Estimates from a network trained on simulations for known or invented materials.

compound & space group & case & method & remark & result \\
\hline
Cu7GaAl6O14 & P63/m & N on O's site & an ML model of the study of a defect (r2SCAN, against HSE06's band edges, with one trapped carrier's self-interaction removed) & further charges may be stable & E$_{form}$ (mid-gap Fermi level, growth conditions favoring the defect) 3.11 eV \\
Sm$_{3}$InS$_{6}$ & No. 58 & native samarium interstitial, optimal growth conditions for forming the defect & ML-r2SCAN+rVV10 with HSE06 band edges & further charges may be stable & defect formation energy E^f for a mid-gap Fermi level 2.13 eV \\
SiC & No. 186 & magnesium-on-silicon substitution, optimal growth conditions for forming the defect & ML-r2SCAN with HSE06 band edges & further charges may be stable & defect formation energy E^f for a mid-gap Fermi level 3.21 eV \\
Ga$_{10}$Si$_{2}$O$_{19}$ & No. 36 & interstitial boron atom & an ML model of the study of a defect (r2SCAN, against HSE06's band edges, with one trapped carrier's self-interaction removed) & further charges may be stable & E$_{form}$ (mid-gap Fermi level, growth conditions favoring the defect) 0.04 eV \\